ML-r2SCAN+rVV10 predicts that Ge/Y site exchange in RbYGeSe3 (No. 11) (charge: 0) has a formation energy of a close antisite pair of 1.71 eV. ML-r2SCAN with HSE06 band edges predicts that La at the Ca position in Ca2TiSnSi2O10 (No. 2) (remark: further charges may be stable) has an E(+1/0) - E_VBM of 3.88 eV. ML-r2SCAN+rVV10 predicts that cubic K3AuO(100) grown on orthorhombic Bi2TeO5(100) (remark: this method failed a lab check) has a work of separation of 0.89 J m⁻². ML-DFT (r2SCAN) predicts that Y2AlSn8 (P4/mmm) has an ωp of 5.24 eV. ML-DFT (r2SCAN) predicts that the (110) surface of Li4Na2NbVS8 (P-4m2) has a VBM depth below vacuum of 5.37 eV. ML-DFT (r2SCAN) predicts that the (011) surface of V3W13 (Amm2) has an E_vac − EF of 4.14 eV. ML-r2SCAN with hybrid band edges gives an a-Zr0.9Hf0.1O2/GaP gate stack (remark: a learned potential made the glass; this method failed a lab check) a conduction band step from GaP to Zr0.9Hf0.1O2 of 0.97 eV. ML-DFT (r2SCAN) gives KNa2PO4 (No. 14) a G-modulus of 23.6 GPa. ML-DFT (r2SCAN) predicts that RbNaScGaO4 (No. 82) has an E_f of -2.47 eV/atom. ML-DFT (r2SCAN) gives GeAs2Se4 (No. 8) an optical dielectric constant calculated with r2SCAN of 24.8. ML-DFT (r2SCAN) gives the (0001) surface plane of SiAs (silicon arsenide) (No. 147) a meta-GGA (r2SCAN) adsorption energy for *H of 1.41 eV. ML-hybrid DFT (HSE06) gives Al28Cd7P32Se7S6 (No. 2) a predicted VBM–CBM gap of 1.87 eV. ML-hybrid DFT (HSE06) gives a neutral O vacancy in CeHgV2O8 (No. 119) (O-rich) a ΔEf of 2.27 eV. ML-DD-RSH-CAM gives Br at the S position in Hf2N2S (No. 164) (remark: further charges may be stable) an E(+1/0) - E_VBM of 1.85 eV. ML-r2SCAN+rVV10 with HSE06 band edges predicts that a S vacancy in Zr2SiSn3Se3S9 (No. 12) (in the growth that favours it most) (remark: further charges may be stable) has an E_form (EF at midgap) of 0.76 eV. ML-RPBE gives the (0 0 1) surface plane of AcTh2NbO8 (No. 121) a DFT-RPBE adsorption energy E_ads of H of 1.04 eV. ML-r2SCAN+rVV10 predicts that In7Se10 (No. 155) has a lattice contribution to the thermal conductivity at room temperature (directional average, single isotope per element, r2SCAN + BTE) of 0.89 W m-1 K-1. ML-hybrid DFT (HSE06) predicts that KCeAgBr3Cl3 (No. 163) has a predicted VBM–CBM gap of 1.85 eV. ML-DFT (r2SCAN) gives Co/Ti site exchange in Ti2CoCuS2 (No. 62) (charge: 0) a formation energy of a close antisite pair of 2.28 eV. ML-DFT (r2SCAN) predicts that an amorphous SiO2/HfO2 gate stack with 50% Ga–50% Lu oxide dipole layer (remark: a learned potential made the glass; this method failed a lab check; the HfO2 is largely crystalline) has a Vt shift of -0.078 V. ML-DFT (r2SCAN) predicts that GdSc3O6 (Pbca) has an optical dielectric constant calculated with r2SCAN of 4.52. ML-DFT (r2SCAN) predicts that Mn2InB3Se8 (No. 166) has a G-modulus of 24.7 GPa. ML-DFT (r2SCAN) gives Fe5CoNGe (P4/mmm) a predicted VBM–CBM gap of 0.00 eV. an ML model of a learned potential predicts that non-crystalline 27.4Al2O3–39.5SiO2–33.1TiO2 (mol%) has a density ρ of 2.89 g/cm^3.